Read every value below as a machine-learned estimate of what the stated method would give, not as a calculation or measurement. Some random noise has been added.

Result for one Zn atom in an interstitial position at an interface site in the Sc/Si(001) stack (remark: an idealized interface), ML-r2SCAN level, segregation energy (negative when the best interface site is more stable than a site inside the semiconductor): -2.79 eV.
We consider interstitial C attached to the vacancy-dopant cluster B2V in silicon (remark: all defects neutral), for which the ML-HSE06 binding energy of the added interstitial is 4.7 eV.
ML-r2SCAN predicts the relaxed adhesion energy (work per area to split the interface, minimized over which surface keeps the impurity) for K(110) deposited over S at 2.50 monolayer coverage on Ta-ended tungsten carbide-type TaN(0001) (remark: not checked against measurements) to be about 1.4 J/m².
We consider the interface between Rh(001) and Al2O3(0001) (corundum structure) containing 2.0e14 atoms/cm² of H (remark: not checked against measurements), for which the ML-r2SCAN relaxed adhesion energy (work per area to split the interface, minimized over which surface keeps the impurity) is 1.2 J/m².
